Surrogate-model predictions

{"compound": "ZrO₂ (zirconium dioxide)", "space_group": "P4₂/nmc", "system": "vacancy-assisted diffusion of substitutional molybdenum on zirconium sites, tetragonal, -2 charge state", "method": "ML-estimated r2SCAN meta-GGA", "migration barrier [eV]": 3.44}
{"compound": "4H-SiC", "space_group": "P63mc", "system": "Ge on C's site next to interstitial O", "method": "estimated HSE06 hybrid DFT", "remark": "shallow levels aren't counted", "(2+/+) defect level above the top of the valence band [eV]": 0.76}
{"compound": "monoclinic hafnia", "space_group": "P2₁/c", "system": "calcium-silver pair (CaHf–AgHf)", "method": "ML-estimated HSE06 hybrid DFT", "complex binding energy (neutral pair from neutral constituents, > 0 is attractive) [eV]": 0.95}
{"compound": "α-aluminum oxide", "system": "sodium-lanthanum pair (Naᵢ–La(Al))", "method": "ML-predicted HSE06 hybrid DFT", "remark": "shallow levels aren't counted", "(2+/+) defect level above the top of the valence band [eV]": 0.56}
{"compound": "ZnS (zinc sulphide)", "space_group": "F-43m", "system": "antimony hopping between interstitial positions, zinc-blende, +3 charge state", "method": "estimated r2SCAN meta-GGA", "migration barrier [eV]": 1.21}
{"compound": "HfZrO4", "space_group": "Pc", "system": "Al on Hf's site next to Be on Zr's site, an ordered alloy", "method": "surrogate HSE06 hybrid DFT", "complex binding energy ((Al(Hf)-Be(Zr))′ from Al(Hf)′ + Be(Zr)×, > 0 is attractive) [eV]": 1.02}
{"compound": "c-boron nitride", "system": "vacancy-chlorine pair (VB–ClN)", "method": "ML-HSE06 hybrid DFT", "complex binding energy ((Cl(N)-V(B))•• from Cl(N)•• + V(B)×, > 0 is attractive) [eV]": 3.02}
{"compound": "α-SnO", "space_group": "P4/nmm", "system": "C on O's site next to Sb on Sn's site", "method": "ML-HSE06 hybrid DFT", "complex binding energy ((C(O)-Sb(Sn))• from C(O)× + Sb(Sn)•, > 0 is attractive) [eV]": 0.54}